## film of hexagonal Nb2AlC(10-10) on ζ-Fe2N-type W2C(111)
ML-r2SCAN+rVV10 results
remark: this method failed a lab check
work of separation: 3.6 J/m²

## film of tetragonal SrHBr(001) on α-GaF3(0001)
ML-r2SCAN+rVV10 results
remark: this method failed a lab check
work of separation: 0.5 J/m²

## film of cubic NaCl(100) on tetragonal ZnF2(100), coincidence cell 2
ML-r2SCAN+rVV10 results
remark: this method failed a lab check
work of separation: 0.4 J/m²

## I4/mmm TiAl3(112) on I41/amd TiO2(101)
ML-r2SCAN+rVV10 results
remark: this method failed a lab check
work of separation: 1.5 J/m²

## film of body-centered cubic Mo(110) on rhombohedral ZnSnF6(11-20)
ML-r2SCAN+rVV10 results
remark: this method failed a lab check
work of separation: 2.0 J/m²

## I4/mmm NbPd3(001) on Fm-3m LiF(100)
ML-r2SCAN+rVV10 results
remark: this method failed a lab check
work of separation: 0.6 J/m²

## film of orthorhombic ScSi(111) on orthorhombic Ca2Si(001)
ML-r2SCAN+rVV10 results
remark: this method failed a lab check
work of separation: 1.4 J/m²

## film of orthorhombic TiSi(210) on face-centered cubic Pd(111)
ML-r2SCAN+rVV10 results
remark: this method failed a lab check
work of separation: 4.2 J/m²

## film of orthorhombic CaAg(111) on cubic ZrN(100)
ML-r2SCAN+rVV10 results
remark: this method failed a lab check
work of separation: 1.3 J/m²

## film of cubic Cs2PtCl6(110) on orthorhombic Ru2Si(010)
ML-r2SCAN+rVV10 results
remark: this method failed a lab check
work of separation: 0.8 J/m²

## film of hexagonal NbAu2(11-20) on fcc Cu(110), coincidence cell 4
ML-r2SCAN+rVV10 results
remark: this method failed a lab check
work of separation: 3.4 J/m²

## film of hexagonal Mg(0001) on wurtzite-derived Zn2PN3(100)
ML-r2SCAN+rVV10 results
remark: this method failed a lab check
work of separation: 1.3 J/m²

## film of 413 MAX phase AlTi4N3(0001) on hexagonal Li3As(10-10)
ML-r2SCAN+rVV10 results
remark: this method failed a lab check
work of separation: 1.6 J/m²

## film of orthorhombic MoO3(100) on tetragonal Cu2CdGeSe4(001)
ML-r2SCAN+rVV10 results
remark: this method failed a lab check
work of separation: 0.3 J/m²

## I4/mcm Cr5B3(001) on P4/nmm TmOI(001)
ML-r2SCAN+rVV10 results
remark: this method failed a lab check
work of separation: 0.7 J/m²

## film of orthorhombic LaInO3(100) on trigonal MgAl2C2(0001)
ML-r2SCAN+rVV10 results
remark: this method failed a lab check
work of separation: 1.5 J/m²

## Fm-3m Pt(111) on P-4m2 InGaP2(112) [zincblende (110)]
ML-r2SCAN+rVV10 results
remark: this method failed a lab check
work of separation: 2.8 J/m²

## film of orthorhombic MoO3(100) on monoclinic NiPS3(001)
ML-r2SCAN+rVV10 results
remark: this method failed a lab check
work of separation: 0.2 J/m²

## film of α-CaF2(110) on tetragonal CaHI(001)
ML-r2SCAN+rVV10 results
remark: this method failed a lab check
work of separation: 0.2 J/m²

## film of rhombohedral PtTe(0001) on hexagonal BaNiO3(11-20), coincidence cell 2
ML-r2SCAN+rVV10 results
remark: this method failed a lab check
work of separation: 0.5 J/m²

## film of cubic LaZn(111) on Mn5Si3-type Ti5Si3(10-10)
ML-r2SCAN+rVV10 results
remark: this method failed a lab check
work of separation: 3.1 J/m²

## film of fcc Cu(100) on cubic TiC(100)
ML-r2SCAN+rVV10 results
remark: this method failed a lab check
work of separation: 2.6 J/m²

## film of trigonal SnS2(0001) on cubic InP(111)B, coincidence cell 3
ML-r2SCAN+rVV10 results
remark: this method failed a lab check
work of separation: 0.4 J/m²

## film of cubic SrS(100) on cubic HfO2(110)
ML-r2SCAN+rVV10 results
remark: this method failed a lab check
work of separation: 0.9 J/m²

## film of cubic RbHgF3(100) on L12 NbRh3(100)
ML-r2SCAN+rVV10 results
remark: this method failed a lab check
work of separation: 3.3 J/m²

## film of cubic K2SnCl6(111) on monoclinic LaNbO4(010)
ML-r2SCAN+rVV10 results
remark: this method failed a lab check
work of separation: 0.4 J/m²

## film of tetragonal AlInAs2(100) [zincblende (110)] on orthorhombic LaYO3(001)
ML-r2SCAN+rVV10 results
remark: this method failed a lab check
work of separation: 2.0 J/m²

## film of Fe2P-type Pd2Si(11-21) on t-ZrO2(100)
ML-r2SCAN+rVV10 results
remark: this method failed a lab check
work of separation: 1.4 J/m²

## film of tetragonal BaCu2O2(101) on tetragonal AlInAs2(100) [zincblende (110)]
ML-r2SCAN+rVV10 results
remark: this method failed a lab check
work of separation: 0.9 J/m²

## film of orthorhombic CaTi2O4(001) on hexagonal YGa2(0001)
ML-r2SCAN+rVV10 results
remark: this method failed a lab check
work of separation: 2.3 J/m²

## film of cubic MgAl2O4(100) on tetragonal BiOF(001)
ML-r2SCAN+rVV10 results
remark: this method failed a lab check
work of separation: 1.7 J/m²

## film of cubic Fe3O4(111) on monoclinic MoO2(10-1)
ML-r2SCAN+rVV10 results
remark: this method failed a lab check
work of separation: 2.1 J/m²